Machine-learning estimates, not calculations

With ML-r²SCAN+rVV10, we obtain for P63/mmc Zn(0001) on Pm-3m VRh3(100) a work of separation of 3.7 J/m².
Calculations on Ti8C5(01-12) (R-3m)/Ni3Sn4(001) (C2/m) with ML-r²SCAN+rVV10 yield a work of separation of 2.34 J/m².
Calculations on Cs2PtCl6(100) (Fm-3m)/Lu2O3(100) (Ia-3) with ML-r²SCAN+rVV10 yield a work of separation of 0.94 J/m².
With ML-r²SCAN+rVV10, we obtain for Fm-3m ZrC(100) on P4/nmm BaHBr(001) (remark: this method failed a lab check: work of separation) a work of separation of 0.39 J/m².
With ML-r²SCAN+rVV10, we obtain for P6/mmm BaAg5(0001) on I-42d AgGaS2(103) (remark: this method failed a lab check: work of separation) a work of separation of 1.51 J/m².
Calculations on LaSn3(100) (Pm-3m)/SnF4(001) (I4/mmm) with ML-r²SCAN+rVV10 (remark: this method failed a lab check: work of separation) yield a work of separation of 2.82 J/m².
With ML-r²SCAN+rVV10, we obtain for TaO2(100) (P4_2/mnm)/Mg2GeO4(111) (Fd-3m) (remark: this method failed a lab check: work of separation) a work of separation of 3.43 J/m².
Calculations on Fe(100) (Im-3m)/Cu(110) (Fm-3m) with ML-r²SCAN+rVV10 yield a work of separation of 3.3 J/m².
With ML-r²SCAN+rVV10, we obtain for NbB2(10-11) (P6/mmm)/Sb2Te(0001) (P-3m1) a work of separation of 0.88 J/m².
Calculations on Fm-3m ThSe(100) on Pm-3m FeNi3(111) with ML-r²SCAN+rVV10 yield a work of separation of 2.84 J/m².
With ML-r²SCAN+rVV10, we obtain for LuMg(110) (Pm-3m)/Na(110) (Im-3m) a work of separation of 0.99 J/m².
Calculations on Pb(111) (Fm-3m)/MgSiAs2(001) (I-42d) with ML-r²SCAN+rVV10 (remark: this method failed a lab check: work of separation) yield a work of separation of 0.92 J/m².
Calculations on Fm-3m Li2Te(111) on Pm-3m RbAu(110) with ML-r²SCAN+rVV10 yield a work of separation of 0.44 J/m².
Calculations on Cmcm CaTi2O4(001) on Ibam Ba2ZnSb2(011) with ML-r²SCAN+rVV10 (remark: this method failed a lab check: work of separation) yield a work of separation of 0.94 J/m².
With ML-r²SCAN+rVV10, we obtain for In(101) (I4/mmm)/Pd5B2(100) (C2/c) a work of separation of 2.8 J/m².
Calculations on Pm-3n Nb3Sn(100) on Pbcn FeAl3Si2(001) with ML-r²SCAN+rVV10 yield a work of separation of 3.67 J/m².
With ML-r²SCAN+rVV10, we obtain for P-421c Pd4S(100) on I4/mcm TiSb2(101) a work of separation of 3.1 J/m².
With ML-r²SCAN+rVV10, we obtain for Pb(111) on Ti-ended Ti2SnC(0001) (211 MAX structure) (remark: this method has passed no lab check, and failed one on pairs that react) a work of separation of 2.62 J/m².
Calculations on WC(10-11) (P-6m2)/Rb2PtS2(001) (Immm) with ML-r²SCAN+rVV10 (remark: this method failed a lab check: work of separation) yield a work of separation of 0.41 J/m².
With ML-r²SCAN+rVV10, we obtain for NbIr3(110) (Pm-3m)/ZnO(11-20) (P6_3mc) (remark: this method failed a lab check: work of separation) a work of separation of 2.97 J/m².
Calculations on TeO3(01-12) (R-3c)/ScAlN2(010) (Pmc2_1) [wurtzite (10-10)] with ML-r²SCAN+rVV10 yield a work of separation of 3.33 J/m².
With ML-r²SCAN+rVV10, we obtain for Ba2ZnN2(001) (I4/mmm)/LaSF(101) (P4/nmm) a work of separation of 0.75 J/m².
Calculations on CoPt(001) (P4/mmm)/MnAl(001) (P4/mmm) with ML-r²SCAN+rVV10 yield a work of separation of 4.96 J/m².
With ML-r²SCAN+rVV10, we obtain for W(111) (Im-3m)/Co2FeAl(111) (Fm-3m) a work of separation of 5.2 J/m².
Calculations on MoC(10-10) (P-6m2)/SrMg2Sb2(0001) (P-3m1) with ML-r²SCAN+rVV10 (remark: this method failed a lab check: work of separation) yield a work of separation of 1.4 J/m².
Calculations on Zr5Al3C(0001) (P6_3/mcm)/CdSe(0001)A (P6_3mc) with ML-r²SCAN+rVV10 (remark: this method failed a lab check: work of separation) yield a work of separation of 1.95 J/m².
With ML-r²SCAN+rVV10, we obtain for Nb3B4(001) (Immm)/HfGe2(010) (Cmcm) a work of separation of 3.75 J/m².
With ML-r²SCAN+rVV10, we obtain for F-43m Li2AgSb(100) on P4mm BaTiO3(100) a work of separation of 1.36 J/m².
Calculations on LaGa2(10-11) (P6/mmm)/TaN(11-20) (P-62m) with ML-r²SCAN+rVV10 yield a work of separation of 2.02 J/m².
With ML-r²SCAN+rVV10, we obtain for Pd2B(101) (Pnnm)/Al5C3N(0001) (P6_3/mmc) (remark: this method failed a lab check: work of separation) a work of separation of 1.62 J/m².
Calculations on Ba2ZrO4(001) (I4/mmm)/AlGaAs2(100) (P-4m2) [zincblende (110)] with ML-r²SCAN+rVV10 yield a work of separation of 0.83 J/m².
Calculations on the Zn(0001)–LaPO4(001) interface with ML-r²SCAN+rVV10 (remark: this method failed a lab check: a work of adhesion's change between two substrates) yield a work of separation of 0.45 J/m².